These calculated values have been blurred a little, so none is exact.

The value we adopt for the approximate r²SCAN (VASP, relaxed) change in n-type Schottky barrier height of substitutional In on Si site 3 of plane 3, with 4 Si nearest neighbors, in sample 7 of an amorphous Ti0.50Si0.50 contact to Si is 0.27 eV.
If approximate r²SCAN (VASP, unrelaxed) is used for S_Si at the a-Ti0.50Si0.50/Si contact (sample 13, plane 1, site 2, neighbours: 2 Ti, 3 Si), the resulting change in n-type Schottky barrier height is about -0.19 eV.
The approximate r²SCAN (VASP, relaxed) functional places the change in n-type Schottky barrier height for S_Si at the a-Ti0.50Si0.50/Si contact (sample 1, plane 1, site 1, neighbours: 2 Ti, 4 Si) at about -0.13 eV.
Based on approximate HSE06 with spin–orbit coupling, the change in n-type Schottky barrier height for an amorphous Ti0.33Si0.67 contact on Si (sample 1) with Sn at void site 1 of the film, next to 2 Ti and 8 Si atoms is estimated at -0.09 eV.
Using approximate r²SCAN (VASP, relaxed), we find that the change in n-type Schottky barrier height for Sb for Si in plane 4 (site 1, with 4 Si as neighbours) at a contact of amorphous Pt0.50Si0.50 on Si, sample 1 is about -1.0 eV.
This section concerns substitutional Sn on Si site 1 of plane 4, with 4 Si nearest neighbors, in sample 2 of an amorphous Ni0.50Si0.50 contact to Si, whose change in n-type Schottky barrier height in approximate r²SCAN (VASP, relaxed, force limit: 0.01, spin orbit: False) is about 0.03 eV.
For Ga substituting for Ge in the amorphous Ti0.50(Si,Ge)0.50 contact film on Si0.5Ge0.5 (site 10, 8 Ti neighbors, sample 17), approximate HSE06 with spin–orbit coupling gives the change in n-type Schottky barrier height as about -0.06 eV.
The approximate r²SCAN (VASP, relaxed, spin orbit: False) change in n-type Schottky barrier height for In_Si at the a-Ti0.50Si0.50/Si contact (sample 23, plane 3, site 4, neighbours: 1 Ti, 4 Si) is 0.18 eV.
When Se_Ge at the a-Ti0.50Ge0.50/Ge contact (sample 1, plane 1, site 3, neighbours: 2 Ti, 3 Ge) is treated with approximate r²SCAN (VASP, relaxed), the change in n-type Schottky barrier height is -0.02 eV.
Result for substitutional B on Si site 1 of plane 2, with 4 Si nearest neighbors, in sample 14 of an amorphous Ti0.50Si0.50 contact to Si, approximate r²SCAN (VASP, unrelaxed) level, change in n-type Schottky barrier height: 0.23 eV.
For P in a void of the film (site 1, with 4 Ti, 2 Ge and 1 Si as neighbours) at a contact of amorphous Ti0.62(Si,Ge)0.38 on Si0.5Ge0.5, sample 4, the approximate r²SCAN (VASP, relaxed) change in n-type Schottky barrier height is 0.1 eV.
